Estimates, from a fitted model

Columns: ML-estimated forbidden gap [eV]; ML-estimated room-temperature thermal conductivity [W/mK]
Cs2.4Na0.6N: 0.87, 0.67
Cs4SmAs3Se5.04Te1.96: 1.34, 0.366
Te0.2S0.8: 2.00, 1.54
Sb2S2.14O0.86: 1.90, 1.24
NiCoSi2O6 [C2/c, #15]: 3.93, 4.92
Cu3LaS3: 1.64, 0.93
InDyCa2Se5: 2.27, 0.98
Ag3SbO4: 1.43, 1.62